ML estimates for possibly hypothetical materials (not first-principles results):

We ran ML-hybrid DFT (HSE06) on CaBON (R-3c) and found that its estimated VBM–CBM gap is 5.02 eV.
We ran ML-hybrid DFT (HSE06) on rhombohedral CsGd3Cr2O8(OH)6 (R-3m) and found that its estimated VBM–CBM gap is 4.09 eV.
We ran ML-DD-RSH-CAM with spin-orbit coupling on Zn3TlGaO6 (R3m) and found that its estimated VBM–CBM gap is 3.06 eV.
We ran ML-hybrid DFT (HSE06) on hexagonal SrRh2Ga9 (P6/mmm) and found that its estimated VBM–CBM gap is 0.00 eV.
We ran ML-hybrid DFT (HSE06) on triclinic C19H18OCu (P-1) and found that its estimated VBM–CBM gap is 2.99 eV.
When monoclinic AsP9 (P2_1/c) is calculated with ML-hybrid DFT (HSE06), the estimated VBM–CBM gap is 1.91 eV.
When monoclinic Na2Cr2ZrS6 (C2/m) is calculated with ML-hybrid DFT (HSE06), the estimated VBM–CBM gap is 2.42 eV.
When monoclinic Ce4Se4Cl3F (P2_1) is calculated with ML-hybrid DFT (HSE06), the estimated VBM–CBM gap is 2.75 eV.
We ran ML-hybrid DFT (HSE06) on tetragonal ordered Mg1.5Zn0.5BO3F (I-4m2) and found that its estimated VBM–CBM gap is 5.77 eV.
We ran ML-hybrid DFT (HSE06) on CsPdPaS3 (P21/m) and found that its estimated VBM–CBM gap is 0.81 eV.
When orthorhombic AgSbSeS (Pnma) is calculated with ML-DD-RSH-CAM with spin-orbit coupling, the estimated VBM–CBM gap is 1.59 eV.
When orthorhombic ordered Ga0.2Al0.8P (Cmc2_1) is calculated with ML-hybrid DFT (HSE06), the estimated VBM–CBM gap is 2.51 eV.
We ran ML-HSE06+D3 on AgInZrTe4 (Cm) and found that its estimated VBM–CBM gap is 0.28 eV.
We ran ML-hybrid DFT (HSE06) on rhombohedral Y21Er3Al4Zn12 (R-3m) (remark: 4f levels left out) and found that its estimated VBM–CBM gap is 0.00 eV.
We ran ML-hybrid DFT (HSE06) on rhombohedral Be27SeS26 (R3m) and found that its estimated VBM–CBM gap is 3.89 eV.
We ran ML-hybrid DFT (HSE06) on tetragonal Mg25ZrSe27 (I4mm) and found that its estimated VBM–CBM gap is 2.11 eV.
We ran an ML model of an optimally tuned hybrid with spin-orbit coupling on triclinic AlBCO5 (P1) and found that its estimated VBM–CBM gap is 10.09 eV.
When tetragonal FrK2ZnHgH5 (I-42m) is calculated with ML-hybrid DFT (HSE06), the estimated VBM–CBM gap is 3.31 eV.
When monoclinic Si14H20O8 (C2) is calculated with ML-hybrid DFT (HSE06), the estimated VBM–CBM gap is 4.44 eV.
When monoclinic K2MgHfSe4 (P2/m) is calculated with ML-hybrid DFT (HSE06), the estimated VBM–CBM gap is 1.70 eV.
We ran ML-hybrid DFT (HSE06) on Sr3PtP2 (Pnma) and found that its estimated VBM–CBM gap is 0.43 eV.
We ran ML-hybrid DFT (HSE06) on monoclinic NiSbS4 (P2/m) and found that its estimated VBM–CBM gap is 0.00 eV.
When K3CrO4 (Fmm2) is calculated with ML-hybrid DFT (HSE06), the estimated VBM–CBM gap is 2.56 eV.
When orthorhombic V4Cr5In5P4O32 (Amm2) is calculated with ML-hybrid DFT (HSE06), the estimated VBM–CBM gap is 2.16 eV.